Crystal  Space group  Method  Remark  Result
Ag2H2P2O7  Fddd, #70  ML-r2SCAN meta-GGA  -  formation energy -1.56 eV/atom
β-Al0.25Ga1.75O3/β-Sc0.75Lu1.25O3 on β-Al0.75Ga1.25O3(−201)  -  an ML model of a dielectric-dependent hybrid + spin-orbit coupling  this method failed a lab check  electron barrier from the first layer into the second 1.77 eV
Zn6InTe2  I4mm, #107  ML-DFT-LDA  -  formation energy -0.05 eV/atom
HoPt2P2  R-3m, #166  ML-r2SCAN meta-GGA  4f levels left out  estimated band gap 0.00 eV